Predictions of a model fitted to DFT for real and hypothetical materials:

Calculations on LaFeZr2 [P4mm] with ML-DFT (r2SCAN) yield a ħω_p (intraband, unscreened) of 3.6 eV.
Calculations on Y2Rh3AuHg2 [Cmmm] with ML-r2SCAN+rVV10 yield a ħω_p (intraband, unscreened) of 3.5 eV.
With ML-DFT (r2SCAN), we obtain for PrSn [Pm-3m] a ħω_p (intraband, unscreened) of 4.6 eV.
With ML-r2SCAN+rVV10, we obtain for LiSn3Te4 [P4/mmm] a ħω_p (intraband, unscreened) of 3.1 eV.
Calculations on Zr2TaTiZn4Ru [Pm] with ML-DFT (r2SCAN) yield a ħω_p (intraband, unscreened) of 2.6 eV.
With ML-DFT (r2SCAN), we obtain for CaPdSn2Ga [Imm2] a ħω_p (intraband, unscreened) of 4.6 eV.
With ML-DFT (r2SCAN), we obtain for BeIn12La3 [P4/mmm] a ħω_p (intraband, unscreened) of 4.9 eV.
Calculations on ORhGa [R32] with ML-DFT (r2SCAN) yield a ħω_p (intraband, unscreened) of 3.1 eV.
With ML-DFT (r2SCAN), we obtain for La2Cr5Sb2 [P4/mmm] a ħω_p (intraband, unscreened) of 2.5 eV.
With ML-DFT (r2SCAN), we obtain for ThAu4Al [P21/m] a ħω_p (intraband, unscreened) of 4.1 eV.
With ML-DFT (r2SCAN), we obtain for In10Pd3Pt [P4mm] a ħω_p (intraband, unscreened) of 6.2 eV.
Calculations on HoFeCo [Imma] with ML-DFT (r2SCAN) yield a ħω_p (intraband, unscreened) of 3.7 eV.